Machine-learning estimates, not calculations

ML-r²SCAN+rVV10 predicts that hexagonal Co(10-10) covered by MgCu2-type ScNi2(100) has a work of separation of 3.86 J/m². ML-r²SCAN+rVV10 predicts that orthorhombic AlGaN2(010) [wurtzite (10-10)] covered by orthorhombic Hf3AlN(021) (remark: this method failed a lab check: work of separation) has a work of separation of 3.35 J/m². ML-r²SCAN+rVV10 gives hexagonal InGaO3(0001) covered by D03-ordered Fe3Al(110) (remark: this method failed a lab check: work of separation) a work of separation of 2.47 J/m². ML-r²SCAN+rVV10 predicts that orthorhombic GeS(001) covered by orthorhombic Sr3GeO(100) has a work of separation of 1.4 J/m². ML-r²SCAN+rVV10 gives trigonal ZrSe2(0001) covered by face-centered cubic Pt(111) (remark: this method failed a lab check: work of separation) a work of separation of 1.11 J/m². ML-r²SCAN+rVV10 gives TiO2(101) (I4_1/amd) covered by C49 HfGe2(021) (remark: this method failed a lab check: work of separation) a work of separation of 0.58 J/m². ML-r²SCAN+rVV10 predicts that cubic SrCl2(110) covered by orthorhombic ScSi(001) (remark: this method failed a lab check: work of separation) has a work of separation of 0.81 J/m². ML-r²SCAN+rVV10 predicts that cubic GaSb(100) covered by body-centered cubic W(100) (remark: this method failed a lab check: work of separation) has a work of separation of 3.36 J/m². ML-r²SCAN+rVV10 gives monoclinic V2O5(001) covered by L12 Ni3Si(110) (remark: this method failed a lab check: work of separation) a work of separation of 1.93 J/m². ML-r²SCAN+rVV10 gives I4/mcm Nb5Si3(110) on C2/m HgCdO2(11-1) (remark: this method failed a lab check: work of separation) a work of separation of 4 J/m². ML-r²SCAN+rVV10 gives fcc Cu(100) covered by tetragonal NbP(103) a work of separation of 2.87 J/m². ML-r²SCAN+rVV10 predicts that cubic GaAs(110) covered by L12 ThRh3(111) (remark: this method failed a lab check: work of separation) has a work of separation of 2.43 J/m².